Estimates, from a fitted model

For each compound: ML-estimated temperature of fusion [kelvins]; ML-estimated mean atomic volume [Å³]; ML-estimated formation enthalpy [eV/atom]; ML-estimated total thermal conductivity [W/(m K)]
Li2Mo2O7 | 891, 12.9, -2.14, 2.16
CdBrCl | 816, 27, -1.23, 1.28
La0.75Sr0.25 | 1105, 42, -0.01, 10.0
HgCrKCl6 | 726, 26, -1.39, 0.70
MnCl4 | 412, 25, -0.97, 1.53
GaCd2Cl7 | 595, 27, -1.36, 0.91
LiNO2 | 524, 11.1, -1.00, 2.54
ScAsO4 | 1714, 11.3, -2.58, 9.3
Cl3ON | 225, 22, -0.07, 1.17
Sr3SiWO8 | 1924, 13.8, -3.09, 1.37
WO4 | 667, 14.8, -1.57, 3.95
Cs3N | 571, 44, -0.11, 0.77
GdCs3I6 | 914, 52, -1.73, 0.54
Br5LaRb2 | 914, 36, -2.20, 0.60
B2F | 897, 10.0, -1.26, 27.4
Br6Na2Te (Fm-3m) | 769, 32, -1.02, 0.484